compound	space group	system	theory	remark	result
GeTa2O7	P2_1/c	-	ML-r2SCAN+rVV10	-	estimated band gap 3.37 eV
K4CdGa12Sb6P4	I-43m	Sb–Ga antisite pair, charge: 0	ML-r2SCAN+rVV10	-	energy to exchange two nearby atoms 1.70 eV
Zr6ReSi5(001) surface	Cmmm	-	ML-r²SCAN	-	surface energy 1.95 J/m2
Mg2Sc2Mn2TeO7(22-1) surface	P2_1/c	from the bulk band edges	ML-HSE	-	ionization potential 4.58 eV
Ca2BeZn3P4	C2/m	(110) surface	ML-r²SCAN	-	ionization potential 4.19 eV
GdBiV2O8	I-4m2	(001) surface	ML-r²SCAN	-	ionization potential 7.45 eV
Mg2Si9Se20	P-42m	temperature: 300	ML-r²SCAN	-	mean lattice thermal conductivity with one isotope of each element at 300 K by the Boltzmann equation in r2SCAN 1.36 W/(m K)
LiGdO2	P2_1/c	at 300 K	ML-r²SCAN	-	isotopically pure lattice thermal conductivity 4.1 W/(m K)
SmFe2Co2B(100) surface	Cmm2	-	ML-r²SCAN	-	surface energy 2.12 J/m2
NbSi3Mo2As3Se3	R-3m	-	ML-r²SCAN	-	formation energy -0.50 eV/atom
Zr9N8	I4/mmm	N vacancy hopping, path: the easiest	ML-r2SCAN on a learned potential's paths	-	migration barrier 2.78 eV
LiHg2RhS4	R-3m	-	ML-r2SCAN+rVV10	-	bulk modulus 55 GPa
CuPd2Ag(112) surface	I4/mmm	-	ML-r²SCAN	-	work function 4.85 eV
Re2RuN	P-6m2	-	ML-r²SCAN	-	formation energy -0.10 eV/atom
YCuO4	C2	-	ML-r2SCAN+U	-	bulk modulus 128 GPa
a-ZrO2–Ta2O5–Sc2O3–Y2O3 (48.5 mol% ZrO2, 22 mol% Ta2O5, 15.9 mol% Sc2O3, 13.6 mol% Y2O3)	-	-	ML-r2SCAN with HSE06's shift	a learned potential made the glass; this method failed a lab check	estimated Tauc gap 4.97 eV
Sr3HgBr8	R-3m	-	ML-r²SCAN	-	electronic permittivity by r2SCAN 3.31
Sr2VO4	I4/mmm	neutral O-site vacancy (v(O)), O-rich	ML-r2SCAN+U	-	formation energy 4.45 eV
Si	I4_1/amd	single molybdenum impurity atom	ML-r²SCAN	-	heat of solution from its element 0.76 eV
BaRuWO6	P1	-	ML-r²SCAN	without LO-TO splitting	highest zone-center phonon 828 cm-1
silica–NbMo interface	-	-	ML-r²SCAN	a learned potential made the glass	unrelaxed work of separation 2.03 J/m²
amorphous Al0.9Ti0.1O1.55 on GaAs	-	-	ML-r2SCAN with hybrid band edges	a learned potential made the glass; this method failed a lab check	electron barrier 1.86 eV
CaTi4N6	Cmcm	-	ML-HSE	-	electronic permittivity 10.5
Ta0.8Al0.2O2.3 on top of Si3Ge	-	-	ML-r2SCAN with hybrid band edges	a learned potential made the glass; this method failed a lab check	electron barrier 0.90 eV